Q: What does ML-RPBE give for Co2TaSn(110) (Fm-3m)?
A: The RPBE E_ad(CO) is -1.89 eV.

Task: estimate the ML model of the study of adsorption in HSE06 (starting from r2SCAN's structures) result for V7Fe17Ga8(102) (I4mm).
Answer: S adsorption energy (HSE06) -2.99 eV

Q: What does ML-RPBE give for TiMnSn(111) (F-43m)?
A: The H adsorption energy (RPBE) is -0.70 eV.

Q: What does ML-DFT-r2SCAN give for Os4Ca3(0001) (R-3m)?
A: The r²SCAN adsorption energy of S is -2.49 eV.

Task: estimate the ML-DFT-r2SCAN result for HfO(10-11) (P-62m).
Answer: H2O adsorption energy (r2SCAN) -1.13 eV

Task: estimate the ML-DFT-r2SCAN result for InNbO4(010) (P2/c).
Answer: r²SCAN adsorption energy of F 1.48 eV

Q: What does an ML model of the study of adsorption in HSE06 (starting from r2SCAN+rVV10's structures) give for BaCuTaS4(010) (P2_1/m)?
A: The ΔE_ads(CO) at the HSE06 level is -0.33 eV.

Task: estimate the ML-DFT-r2SCAN result for NaC7Bi3(10-11) (P6/m).
Answer: H2O adsorption energy (r2SCAN) -0.66 eV

Task: estimate the ML-DFT-r2SCAN result for the (100) surface of CaNiGe3 (I4mm).
Answer: H2O adsorption energy (r2SCAN) -0.78 eV

Q: What does ML-DFT-r2SCAN give for V2ZrGe2(211) (P4/mbm)?
A: The r²SCAN adsorption energy of F is -2.56 eV.

Task: estimate the ML-RPBE result for the (10-10) surface of LaRu5 (P6/mmm).
Answer: H adsorption energy (RPBE) -0.64 eV

Task: estimate the ML-RPBE result for Y2Mg4Zn3Cr6Sn(103) (I4/mmm).
Answer: H adsorption energy (RPBE) -0.60 eV